Read every value below as a machine-learned estimate of what the stated method would give, not as a calculation or measurement. Some random noise has been added.

The ML-r2SCAN number for the interfacial dopant segregation energy of the H interstitial at the interface of Si(110) with an overlayer of Re (remark: an idealized interface) is -1.23 eV.
The value we adopt for the ML-r2SCAN segregation energy (final minus initial energy as the dopant leaves the semiconductor interior for the best interface site) of an interstitial S atom at the plane of contact between PtGe and Si(111) (remark: an idealized interface) is -1.4 eV.
The ML-r2SCAN functional places the energy of segregation (dopant at the optimal interface site minus dopant in the semiconductor) for the C interstitial at the TiB/Si(110) interface (remark: an idealized interface) at about -3.3 eV.
Within the ML-r2SCAN approximation, the interface segregation energy (referenced to the dopant inside the semiconductor, negative if the best interface site attracts it) for S at an interstitial site where AuZn meets Ge(001) (remark: an idealized interface) takes the value about -2.1 eV.
For a system consisting of S at an interstitial site at the interface of Si(001) with an overlayer of NiAs2 (relaxed from COD 9012572) (remark: an idealized interface), the ML-r2SCAN bulk-to-interface transfer energy (dopant energy at the best interface site minus that in the semiconductor) is -4.0 eV.
In the case of one O atom in an interstitial position at the interface of Si(001) with an overlayer of amorphous TiO2 (remark: an idealized interface; a learned potential made the glass), the segregation energy (minimum dopant energy over interface sites minus its energy within the semiconductor) from ML-r2SCAN is -0.9 eV.
If you need the solute segregation energy (energy with the dopant at its preferred interface site less that with it in the semiconductor) for the CaBi2/Si(001) interface with a single F interstitial (remark: an idealized interface), ML-r2SCAN gives -3.18 eV.
According to ML-r2SCAN, the interface segregation energy (lowest-energy interface site minus semiconductor bulk site) for Nb at an interstitial site at the buried interface of amorphous Ta0.8Zr0.2O2.4-covered SiGe3(001) (remark: an idealized interface; a learned potential made the glass) equals -4.4 eV.
For an interface between alpha-FeSi2 and Si(001) containing an extra O atom between lattice sites (remark: an idealized interface), the interface segregation energy (referenced to the dopant inside the semiconductor, negative if the best interface site attracts it) expected from ML-r2SCAN is about -0.7 eV.
Estimated interfacial segregation energy for Nb (bcc) on SiGe(110) with one Mn atom in an interstitial position at the interface (remark: an idealized interface) (ML-r2SCAN): -2.26 eV.
Method: ML-r2SCAN; property: segregation energy per atom (most stable interface position minus a position inside the semiconductor); structure: a single Ga atom replacing Si at the plane of contact between YNi and Si(001) (remark: an idealized interface); value: -1.14 eV.
The ML-r2SCAN functional places the interfacial segregation energy for a single Te atom replacing Si in the interfacial region of ZrIr3/Si(111) (remark: an idealized interface) at -1.7 eV.
For a system consisting of interstitial O at the plane of contact between amorphous Al0.7Ca0.3O1.35 and SiGe3(001) (remark: an idealized interface; a learned potential made the glass), the ML-r2SCAN energy of segregation (dopant at the optimal interface site minus dopant in the semiconductor) is 0.28 eV.
ML-r2SCAN predicts the best-site segregation energy for In on the Si sublattice at the junction of Rh2Ge and SiGe(001) (remark: an idealized interface) to be -0.9 eV.
In this work, the bulk-to-interface segregation energy for the Ga_Si substitutional defect at the buried interface of CuZn-covered Si(111) (remark: an idealized interface) at the ML-r2SCAN level is -0.9 eV.
ML-r2SCAN segregation energy (final minus initial energy as the dopant leaves the semiconductor interior for the best interface site) for In on the Si sublattice where PdAs2 meets Si(001) (remark: an idealized interface): -1.47 eV.
With exchange and correlation described by ML-r2SCAN, the segregation energy (minimum dopant energy over interface sites minus its energy within the semiconductor) for a single Ni interstitial at the junction of amorphous Tm0.9Zn0.1O1.45 and Ge(001) (remark: an idealized interface; a learned potential made the glass) is -1.67 eV.
